Output of a DFT surrogate for possibly hypothetical materials.

Crystal  Symmetry  Theory  Ideal solar conversion efficiency of a 0.5 micron thick PV cell without phonon-assisted absorption [%]
AgAuInGaTe4  P4mm  ML-r²SCAN+rVV10 shifted to the HSE06 gap  19.1
orthorhombic Ag1 F6 Y1 Zn1  Imma  ML-r²SCAN shifted to the HSE06 gap  0.0
monoclinic C4 Ca1 Cu2 Hg1 O12  P2_1/m  ML-r²SCAN+U shifted to the HSE06 gap  0.3
rhombohedral Na2 O8 Sn1 V2  R-3m  ML-r²SCAN shifted to the HSE06 gap  0.0
Y2O2S  P-3m1  ML-r²SCAN+U shifted to the HSE06 gap  0.0
KLuCr2O8  C2/c  ML-r²SCAN shifted to the HSE06 gap  0.2
monoclinic Co1 O6 Te1 Tl1  C2/c  ML-r²SCAN+U shifted to the HSE06 gap  14.0
monoclinic C6 Cs2 Cu1 Fe2 O1 U1  C2/m  ML-r²SCAN+U shifted to the HSE06 gap  22.4